K5Y2Si4O13F in P21/m, O vacancy by ML-HSE06 hybrid DFT (remark: further charges may be stable) => (+1/0) CTL above the VBM 3.0 eV
CK2O3 in C2/c, #15, Ag dopant on a K site (AgK) by ML-r2SCAN with HSE06 band edges (remark: further charges may be stable) => (+1/0) CTL above the VBM 1.3 eV
Ag3AuSe2 in I4132, #214, H at an interstitial site (H(i)) by ML-HSE06 hybrid DFT (remark: further charges may be stable) => (+1/0) CTL above the VBM 0.9 eV
SSeSn in P3m1, #156, H at an interstitial site (H(i)) by ML-DD-RSH-CAM (remark: further charges may be stable) => (+1/0) CTL above the VBM 1.8 eV